According to ML-RPBE, the (001) surface of Sr3ScSb3 (P21/c) has a RPBE-calculated adsorption energy E_ads for OH of -0.6 eV. According to ML-DFT-r2SCAN, the (213̄0) facet of hexagonal NdInO₃ (P6₃cm) has a ΔE_H₂O* (r2SCAN) of -1.0 eV.